Estimated by a model fitted to DFT

ML-estimated r2SCAN+rVV10 run on Pd3Sn (110)/NiSi2 (110) finished: work of separation (WoS) = 3.44 J/m^2
ML-estimated r2SCAN+rVV10 run on VB (111)/ZnO (10-10) (remark: this method failed a lab check: work of separation) finished: work of separation (WoS) = 1.99 J/m^2
ML-estimated r2SCAN+rVV10 run on TbMg (110)/Nb2B3 (010) finished: work of separation (WoS) = 2.85 J/m^2
ML-estimated r2SCAN+rVV10 run on Ba3V2O8 (0001)/InGaO3 (0001) finished: work of separation (WoS) = 0.49 J/m^2